Neural-network predictions for known or invented materials

ML-r2SCAN+rVV10 shifted to the HSE06 gap run on Cs2Li3Y2Tl3Zn5Se15 [Cm] finished: Δn(λ → ∞) = 0.11
ML-r2SCAN+rVV10 shifted to the HSE06 gap run on Bi2 Br1 I1 Te2 [P4mm] finished: Δn(λ → ∞) = 0.4
ML-r2SCAN+U shifted to the HSE06 gap run on SrGa3Fe3Hg2O12 [P42/mmc] finished: Δn(λ → ∞) = 0.022
ML-r2SCAN+U shifted to the HSE06 gap run on Ba1 Mo1 O6 V1 [P312] finished: Δn(λ → ∞) = 0.19
ML-r2SCAN shifted to the HSE06 gap + spin-orbit coupling run on Br7 Na3 Te1 [Cm] finished: Δn(λ → ∞) = 0.05
ML-r2SCAN shifted to the HSE06 gap run on Ba4 Nb2 O9 [Immm] finished: Δn(λ → ∞) = 0.05
ML-r2SCAN+U shifted to the HSE06 gap run on Al1 Lu3 O24 P6 [P1] finished: Δn(λ → ∞) = 0.06
ML-r2SCAN shifted to the HSE06 gap run on Gd1 Na1 O7 P2 [P21/c] finished: Δn(λ → ∞) = 0.015